# Estimates from a network trained on simulations (not first-principles results)

We ran ML-r2SCAN on Al2Ir2NiCrNb2 (P-4m2) and found that its absorption of a small sphere in water (700 to 1350 nm) is 4.09 μm²/μm³. We ran ML-r2SCAN on Mn15BSe8 (Imm2) and found that its density is 5.19 g/cm³. When RhMgAgF6 (P-31c) is calculated with ML-r2SCAN shifted to the HSE06 gap, the efficiency of an ideal solar cell 0.5 μm thick by direct absorption is 0.1 %. When Pd10Cu2Ca (Fmmm) is calculated with ML-r2SCAN, the permittivity at 633 nm (ε2) is 18.2. We ran ML-r2SCAN with spin–orbit coupling on C12H24IKO6 (R-3) and found that its conduction spin splitting is 0.0 meV. We ran ML-r2SCAN on NaZn2ScO4 (R-3m) and found that its vibrational free energy (200 K) is 48.3 meV/atom. When Ag2BaO2 (I4/mmm) is calculated with ML-r2SCAN, the total infrared intensity is 2152 km/mol. When IrAgIn (P4/nmm) is calculated with ML-r2SCAN, the width of hyperbolic range is 0.000 eV. When Rh3Mo3Cr2NbTaHf2 (P4mm) is calculated with ML-r2SCAN, the lowest plasma frequency is 2.57 eV. When Cu3WO6 (R-3) is calculated with ML-r2SCAN, the distance to the next conduction band of its spin is 0.01 eV. We ran ML-r2SCAN on Cs2PrSe2I (P-3m1) (remark: 4f moments left out) and found that its net magnetic moment is 0.000 μB/atom. We ran ML-r2SCAN on In2ScP2 (I4/mmm) and found that its interband ε2 (1.5 eV) is 14.0.